Properties predicted by machine learning for known or invented materials:

Within an ML model of a dielectric-dependent hybrid + SOC, the Pb0.5Ca0.5HfO3/Pb0.5Ba0.5TiO3 interface, coherently strained to (001)-oriented SrTiO3 (remark: this method failed a lab check) is found to have an electron barrier from the first layer into the second of -2.0 eV.

LaGa0.75Lu0.25O3/LaScO3 on SrHf0.25Ti0.75O3(001) was studied in an ML model of a dielectric-dependent hybrid + SOC (remark: this method failed a lab check), where its electron barrier from the first layer into the second equals 0.0 eV.

the β-Ga1.5In0.5O3/β-Ga1.25Al0.75O3 interface, coherently strained to (010)-oriented β-Al0.5Ga1.5O3 was studied in an ML model of a dielectric-dependent hybrid + SOC (remark: this method failed a lab check), where its electron barrier from the first layer into the second equals 1.4 eV.

the La0.5Y0.5Al0.75In0.25O3/LaSc0.5Ga0.5O3 interface, coherently strained to (001)-oriented SrTiO3 was studied in an ML model of a dielectric-dependent hybrid + SOC (remark: this method failed a lab check), where its electron barrier from the first layer into the second equals 0.0 eV.

BiGaO3/SrSnO3 on Ba0.5Ca0.5Hf0.75Ge0.25O3(001) was studied in an ML model of a dielectric-dependent hybrid + SOC (remark: this method failed a lab check), where its electron barrier from the first layer into the second equals -0.2 eV.

Within an ML model of a dielectric-dependent hybrid + SOC, the β-In0.5Al1.5O3/β-Ga1.5Al0.5O3 interface, coherently strained to (010)-oriented β-AlGaO3 (remark: this method failed a lab check) is found to have an electron barrier from the first layer into the second of -0.2 eV.

the Sr0.5Pb0.5Hf0.5Ti0.5O3/KTaO3 interface, coherently strained to (001)-oriented Sr0.5Pb0.5Hf0.25Sn0.75O3 was studied in an ML model of a dielectric-dependent hybrid + SOC (remark: this method failed a lab check), where its electron barrier from the first layer into the second equals -0.7 eV.

the La0.5Y0.5Al0.25Ga0.75O3/KNb0.75Ta0.25O3 interface, coherently strained to (001)-oriented PbHf0.25Sn0.75O3 was studied in an ML model of a dielectric-dependent hybrid + SOC (remark: this method failed a lab check), where its electron barrier from the first layer into the second equals -2.6 eV.